Machine-learning estimates, not calculations

Pm-3m TmIn3(110) on P-3m1 MgCl2(0001) | surrogate r2SCAN+rVV10 (remark: this method failed a lab check: work of separation) | work of separation 0.29 J/m²
tetragonal Hf3Te2 (001) deposited on orthorhombic Ni3B (011) | surrogate r2SCAN+rVV10 | work of separation 1.43 J/m²
cubic PrB6 (111) deposited on hexagonal K3P (10-10) | surrogate r2SCAN+rVV10 (remark: this method failed a lab check: work of separation) | work of separation 0.72 J/m²
tetragonal Sn (101) deposited on tetragonal YPO4 (100) | surrogate r2SCAN+rVV10 (remark: this method failed a lab check: work of separation) | work of separation 0.46 J/m²
cubic Ca (100) deposited on hexagonal AlTi4N3 (0001) | surrogate r2SCAN+rVV10 | work of separation 2.15 J/m²
hexagonal Co (0001) deposited on trigonal SrMg2Bi2 (10-11) | surrogate r2SCAN+rVV10 (remark: this method failed a lab check: work of separation) | work of separation 1.45 J/m²
tetragonal NbP (001) deposited on orthorhombic Pd3Te2 (110) | surrogate r2SCAN+rVV10 | work of separation 3.56 J/m²
monoclinic Nb2Se (001) deposited on cubic Bi4Si3O12 (110) | surrogate r2SCAN+rVV10 (remark: this method failed a lab check: work of separation) | work of separation 0.83 J/m²
Ni (001)/CaF2 (110) (fluorite structure) interface | surrogate r2SCAN+rVV10 (remark: this method failed a lab check: a work of adhesion's change between two substrates) | work of separation 0.67 J/m²
hexagonal Ru (0001) deposited on orthorhombic ZnSb (001) | surrogate r2SCAN+rVV10 (remark: this method failed a lab check: work of separation) | work of separation 2.49 J/m²
tetragonal CuAu (110) deposited on orthorhombic SrCaSn (100) | surrogate r2SCAN+rVV10 (remark: this method failed a lab check: work of separation) | work of separation 1.47 J/m²
Cu3Au (111)/TiO2 (101) (anatase structure) interface | surrogate r2SCAN+rVV10 (remark: this method failed a lab check: a work of adhesion's change between two substrates) | work of separation 0.72 J/m²